Estimates for ideal, clean interfaces

MnIr(101) grown on RhSi(110)
functional: ML-predicted r²SCAN+rVV10
work of separation: 3.57 J/m²

Sc5Ge3(0001) grown on TiGe2(010)
functional: ML-predicted r²SCAN+rVV10
work of separation: 2.42 J/m²

Mo(110) bonded to Sc-ended ScB2(0001)
functional: ML-predicted r²SCAN+rVV10
remark: this method has passed no lab check, and failed one on pairs that react
work of separation: 3.73 J/m²

Fm-3m Tl2PtCl6(111) on Fm-3m Rb2Te(111)
functional: ML-predicted r²SCAN+rVV10
work of separation: 0.31 J/m²

Pm-3m TiTc(111) on R-3m CdCl2(0001)
functional: ML-predicted r²SCAN+rVV10
remark: this method failed a lab check: work of separation
work of separation: 0.68 J/m²

Pnma Ir3Si4(100) on Pm-3m CsPbCl3(100)
functional: ML-predicted r²SCAN+rVV10
remark: this method failed a lab check: work of separation
work of separation: 0.79 J/m²

ZrRu(110) grown on Ti3O(0001)
functional: ML-predicted r²SCAN+rVV10
work of separation: 4.28 J/m²

Pnma Ni2Si(100) on R-3m La2GeI2(0001)
functional: ML-predicted r²SCAN+rVV10
remark: this method failed a lab check: work of separation
work of separation: 0.66 J/m²

Hf2Ge(101) grown on LaCuOSe(101)
functional: ML-predicted r²SCAN+rVV10
remark: this method failed a lab check: work of separation
work of separation: 1.78 J/m²

Cmc21 Cs2S3(110) on I4/mmm Bi2O2Se(112)
functional: ML-predicted r²SCAN+rVV10
work of separation: 0.36 J/m²

Ta4AlC3(0001) grown on ZrB12(100)
functional: ML-predicted r²SCAN+rVV10
work of separation: 4.74 J/m²

Cu(001) bonded to Al2SiO5(101)
functional: ML-predicted r²SCAN+rVV10
remark: this method failed a lab check: a work of adhesion's change between two substrates
work of separation: 0.85 J/m²

CuPd(110) bonded to LaPO4(010)
functional: ML-predicted r²SCAN+rVV10
remark: this method failed a lab check: a work of adhesion's change between two substrates
work of separation: 0.74 J/m²

TbZn(110) grown on Cr3C(010)
functional: ML-predicted r²SCAN+rVV10
work of separation: 3.83 J/m²

Be(0001) on Hf-ended SrHfO3(101) (orthorhombic perovskite structure)
functional: ML-predicted r²SCAN+rVV10
remark: this method failed a lab check: a work of adhesion's change between two substrates
work of separation: 1.29 J/m²

RbSmSe2(10-14) grown on CaCl2(110)
functional: ML-predicted r²SCAN+rVV10
work of separation: 0.63 J/m²